Estimates only: a machine-learned model predicted what each named method would give, and no value below is a calculation or measurement. Some random noise has been added.

For NiAl(110) on baddeleyite-structured HfO2(111) with 6.2 B atoms per square nanometre where the two meet (remark: this method failed a lab check: a work of adhesion's change between two substrates), the surrogate r2SCAN+rVV10 relaxed adhesion energy (work per area to split the interface, minimized over which surface keeps the impurity) is 1.6 J/m^2.
Note that the surrogate r2SCAN relaxed adhesion energy (work per area to split the interface, minimized over which surface keeps the impurity) for Ag(111) on α-cristobalite-structured SiO2(111) with B at 11.4 atoms per nm² between them (remark: not checked against measurements) is 0.31 J/m^2.
For the Sb(0001)/YB6(111) junction incorporating H impurities at 1.4e15 cm⁻² (remark: not checked against measurements), the relaxed work of separation (cost per unit area of detaching the film, with the impurity on the more favourable face) at the surrogate r2SCAN level of theory is about 0.1 J/m^2.
In the case of the Pd(111)/baddeleyite-structured ZrO2(111) interface with O at a coverage of 1/2 ML (remark: not checked against measurements), the relaxed work of separation (impurity left on the energetically preferred surface) from surrogate r2SCAN is 0.5 J/m^2.
As for the RuAl(110)/Re-terminated ReB2(0001) interface with 11.8 atoms of C per square nanometre (remark: not checked against measurements), the interfacial work of separation (both surfaces relaxed, impurity retained by the one that binds it more strongly) with surrogate r2SCAN comes out at about 4.2 J/m^2.
[surrogate r2SCAN] The relaxed separation work for Pt(111) on α-cristobalite-structured SiO2(001) with 7.0e14 atoms/cm² of O between them (remark: not checked against measurements) is 1.5 J/m^2.
For the relaxed interfacial work of separation for tetragonal zirconia-structured HfO2(101) coated with TiN(001), with 11.1 atoms of Mg per square nanometre at the boundary (remark: not checked against measurements), the surrogate r2SCAN value is 0.6 J/m^2.
Within surrogate r2SCAN, the relaxed work of separation (impurity left on the energetically preferred surface) for the Au(111)/Pt-terminated PtCoO2(0001) interface with 4.2e14 atoms/cm² of Zr (remark: not checked against measurements) comes to 2.37 J/m^2.
Using surrogate r2SCAN, we find that the relaxed adhesion energy (work per area to split the interface, minimized over which surface keeps the impurity) for Ir(111)/ZnTiO3(0001) with S impurities at 1.0e15 cm⁻² between film and substrate (remark: not checked against measurements) is about 0.1 J/m^2.
The value we adopt for the surrogate r2SCAN+rVV10 relaxed separation work (lower of the values for leaving the impurity on the film or on the substrate) of an interface holding H at an areal density of 13.6 nm^-2 between Sn(100) and YF3(010) (remark: this method failed a lab check: a work of adhesion's change between two substrates) is 0.31 J/m^2.
Surrogate r2SCAN | the interface between Cu(111) and HfSiO4(101) containing Mn impurities at 6.9e14 cm⁻² (remark: not checked against measurements) | separation energy per unit area (after relaxation, impurity kept on the side that minimizes the energy) | 1.7 J/m^2
Using surrogate r2SCAN+rVV10, we find that the relaxed film-substrate work of separation for Sb(0001) in contact with B-terminated ScB2(11-21) across an interface containing an amount of F equivalent to 2.00 ML (remark: this method has passed no lab check, and failed one on pairs that react) is 0.4 J/m^2.
The surrogate r2SCAN prediction for the work of separation (relaxed separated slabs minus the joined interface, per unit area, with the impurity on its preferred side) of the Ag(111)/B-terminated HfB2(0001) boundary decorated with 11.8 atoms of H per square nanometre (remark: not checked against measurements) is about 0.6 J/m^2.
